Crystal & Method & Remark & Electron barrier [eV] \\
\hline
BeCo/Si(111) Schottky contact & ML-r2SCAN with HSE06 band edges & this method failed a lab check & 0.51 \\
Ir$_{2}$Si/InP(110) Schottky contact & ML-r2SCAN with HSE06 band edges & this method failed a lab check & 0.28 \\
TiTe/ZnO(0001) Schottky contact & ML-r2SCAN with HSE06 band edges & this method failed a lab check & -0.75 \\
TiSe/ZnTe(110) Schottky contact & ML-r2SCAN with HSE06 band edges & this method failed a lab check & 1.25 \\
Ti$_{3}$Au/ZnS(110) Schottky contact & ML-r2SCAN with HSE06 band edges & this method failed a lab check & 1.05 \\
ScPt/AlGaAs$_{2}$(001) Schottky contact & ML-r2SCAN with HSE06 band edges & this method failed a lab check & 0.68 \\
Sr5Si3 on diamond(001) & ML-r2SCAN with HSE06 band edges & this method failed a lab check & 4.14 \\
Nb$_{3}$Te/SiGe(100) Schottky contact & ML-r2SCAN with HSE06 band edges & this method failed a lab check & 0.62 \\
La$_{3}$In/InAs(100) Schottky contact & ML-r2SCAN with HSE06 band edges & this method failed a lab check & -0.74 \\
Ca$_{2}$In/CdTe(001) Schottky contact & ML-r2SCAN with HSE06 band edges & this method failed a lab check & -0.23 \\
Zr$_{2}$Si/AlGaAs$_{2}$(001) Schottky contact & ML-r2SCAN with HSE06 band edges & this method failed a lab check & 0.80 \\
V$_{3}$B$_{2}$/AlGaSb$_{2}$(001) Schottky contact & ML-r2SCAN with HSE06 band edges & this method failed a lab check & 0.54 \\
VSn$_{2}$/6H-SiC(0001) Schottky contact & ML-r2SCAN with HSE06 band edges & this method failed a lab check & 0.79 \\
ScAl3 on diamond(111) & ML-r2SCAN with HSE06 band edges & this method failed a lab check & 4.15 \\
ScPd3 on Si(111), with segregated Te & ML-r2SCAN with HSE06 band edges & this method failed a lab check & 0.41 \\
Ni$_{2}$Si/diamond(111) Schottky contact & ML-r2SCAN with HSE06 band edges & this method failed a lab check & 4.46 \\
ScPd$_{3}$/ZnSe(001) Schottky contact & ML-r2SCAN with HSE06 band edges & this method failed a lab check & 0.74 \\
Rh/AlGaN$_{2}$(0001) Schottky contact & ML-r2SCAN with HSE06 band edges & this method failed a lab check & 2.60 \\
IrGe on ZnO(000-1) & ML-r2SCAN with HSE06 band edges & this method failed a lab check & -0.02 \\
TiP on ZnO(000-1) & ML-r2SCAN with HSE06 band edges & this method failed a lab check & -0.02 \\
ZrAg on CdTe(001) & ML-r2SCAN with HSE06 band edges & this method failed a lab check & 0.25 \\
PdZn/SiGe(110) Schottky contact & ML-r2SCAN with HSE06 band edges & this method failed a lab check & 0.71 \\
Ta$_{5}$Si$_{3}$/Ga$_{2}$AsSb(110) Schottky contact & ML-r2SCAN with HSE06 band edges & this method failed a lab check & 0.08 \\
Ca on ZnO(0001) & ML-r2SCAN with HSE06 band edges & this method failed a lab check & -0.03 \\